Estimated by a model fitted to DFT

According to ML-HSE06, Ca substituting for Ga and Hf at a site normally held by Ga side by side in wurtzite GaN (remark: shallow levels aren't counted) has a thermodynamic +1/0 level above the valence band of 0.15 eV.
At the surrogate HSE06 level, As_C–V_C pair carrying total charge 0 in diamond shows a diffusion barrier of 8.63 eV.
At the ML-estimated HSE06 level, the Li-on-In substitution and Mn at an interstitial site side by side in CuAu-I ordered InGaAs2 (an ordered alloy) (remark: shallow levels aren't counted) shows a thermodynamic charge transition level (+1/0) from the valence band of 0.04 eV.
At the ML-HSE06 level, the first-neighbour pair formed by a single Te interstitial and a single Sc atom replacing Zn in ZnTe (F-43m) (remark: shallow levels aren't counted) shows a transition level below conduction band (+1/-1) of 0.38 eV.